ML estimates for real and hypothetical materials

| Formula | Space group | System | Functional | Result |
|---|---|---|---|---|
| NbCu6B2 | P4/mmm | (001) surface | ML-RPBE | ΔE_OOH* (RPBE) 3.2 eV |
| Y<sub>3</sub>Ge<sub>3</sub>Al<sub>2</sub> | Cmcm, orthorhombic | (110) surface | ML-RPBE | RPBE adsorption energy of O -2.1 eV |